Estimated by a model fitted to DFT

Q: What does ML-hybrid DFT (HSE06) give for a bismuth-on-silicon substitution neighboring a chlorine-on-carbon substitution in 4H-silicon carbide?
A: The association energy ((Bi_Si-Cl_C)′ from Bi_Si′ + Cl_C×, positive means attraction) is 1.34 eV.

Q: What does ML-hybrid DFT (HSE06) give for a vacancy of O next to interstitial Cu in alpha-quartz SiO2 [P3221]?
A: The association energy (neutral defects, positive means attraction) is 1.78 eV.

Task: estimate the ML-hybrid DFT (HSE06) result for a carbon-on-indium substitution neighboring an interstitial fluorine atom in c-indium oxide.
Answer: association energy (neutral defects, positive means attraction) 2.71 eV

Task: estimate the surrogate hybrid DFT (HSE06) result for Sc on Si's site next to Si on N's site in beta-Si3N4 [P63/m] (remark: shallow levels aren't counted).
Answer: (2+/3+) triple donor level above the valence band 1.33 eV